Task: estimate the ML-r²SCAN result for intermetallic LaSc2Ga3 (111) (P4/mmm).
Answer: surface energy 1.17 J/m^2

Q: What does ML-r2SCAN+rVV10 give for hexagonal tantalum disulfide (0001) on an orthorhombic chromium monoboride (010) substrate (remark: this method failed a lab check)?
A: The work per unit area to separate the interface into two free surfaces is 2.72 J/m^2.

Q: What does ML-r²SCAN give for the (100) face of zinc manganese oxide ZnMnO3 (C2/m)?
A: The surface energy is 0.61 J/m^2.

Q: What does ML-HSE06 + SOC give for In0.125Al0.6875Ga0.1875N/In0.375Ga0.625N on Al0.625Ga0.375N(0001) (remark: this method failed a lab check)?
A: The VBO (In0.125Al0.6875Ga0.1875N relative to In0.375Ga0.625N) is -0.76 eV.

Q: What does ML-r²SCAN give for intermetallic SrPtCu11 (C2/m)?
A: The bare plasma frequency ω_pl is 4.93 eV.

Task: estimate the ML-r2SCAN+rVV10 with HSE06 band edges result for Cu3Au(111) deposited on disilicon dinitride oxide (110).
Answer: electron injection barrier 4.34 eV

Task: estimate the ML-r2SCAN+rVV10 result for As6MgP2Si4Zn3 (010) (Cm).
Answer: ionization potential (IP) 5.38 eV

Task: estimate the ML-r²SCAN result for Y2Ni2In (P4/mbm).
Answer: formation energy -0.50 eV/atom

Task: estimate the ML-r²SCAN result for Ce3H6La3S2Se4 (Cm) (at 300 K).
Answer: monoisotopic lattice thermal conductivity 4.3 W/m·K

Q: What does ML-r²SCAN give for the (10-11) surface of SrPr (R-3m)?
A: The work function φ is 2.66 eV.

Task: estimate the ML-r²SCAN result for the neutral V_N defect in aluminum titanium nitride Al3TiN4 (P-43m) (N-rich).
Answer: E_f 4.13 eV

Task: estimate the ML-r2SCAN+rVV10 with HSE06 band edges result for orthorhombic K2PtS2(011) covered by cubic platinum(111), fit 2 (remark: this method failed a lab check).
Answer: electron injection barrier 1.09 eV

Q: What does ML-r2SCAN+rVV10 with HSE06 band edges give for the cubic SiGe(110)/monoclinic arsenic telluride (001) heterojunction, fit 2?
A: The VBO (SiGe relative to As2Te3) is 0.14 eV.

Q: What does ML-HSE give for F10MgTe2 (Ibam)?
A: The estimated VBM–CBM gap is 6.59 eV.

Q: What does ML-r2SCAN+rVV10 give for the barium lead sulfide Ba5PbS6 (C2/m)?
A: The estimated VBM–CBM gap is 2.71 eV.

Task: estimate the ML-r2SCAN+rVV10 result for Al6In2Se3Te9 (Imm2).
Answer: formation energy -0.61 eV/atom

Q: What does ML-r2SCAN with HSE06 band edges give for Cl on O's site in LaVO4 (I41/amd) (in the growth that favours it most) (remark: further charges may be stable)?
A: The energy of defect formation with the Fermi level at the gap centre is 0.97 eV.

Q: What does ML-HSE give for INiSe4 (Cm)?
A: The estimated VBM–CBM gap is 0.04 eV.

Task: estimate the ML-r2SCAN+rVV10 with HSE06 band edges result for the monoclinic hafnium triselenide (001)/cubic magnesium aluminate (110) heterojunction.
Answer: VBO (HfSe3 relative to MgAl2O4) 1.75 eV

Task: estimate the ML-r2SCANh result for KNb3O12Se2 (R32).
Answer: ion-clamped dielectric constant 3.95

Task: estimate the ML-r²SCAN result for a dilute Ge impurity in fcc platinum.
Answer: solution energy E_sol (elemental solute reference) -0.72 eV

Task: estimate the ML-r2SCAN with HSE06 band edges result for a MgIn/c-BN(110) Schottky junction (remark: this method failed a lab check).
Answer: electron injection barrier 2.27 eV

Q: What does ML-r²SCAN give for intermetallic Mg6Pd2In (Immm)?
A: The bare plasma frequency ω_pl is 4.46 eV.

Q: What does ML-r²SCAN give for Au2Pt3Ga2 (C2/m)?
A: The bare plasma frequency ω_pl is 5.88 eV.